Task: estimate the ML-r²SCAN+rVV10 and r²SCAN result for Na9Tb7InBiTe18 in R-3m.
Answer: Frohlich constant for electrons 1.22

Task: estimate the ML-r²SCAN+rVV10 result for Cs2KNi3RhTe6 in R-3m.
Answer: estimated smallest valence-to-conduction band separation at the same k-point 0.72 eV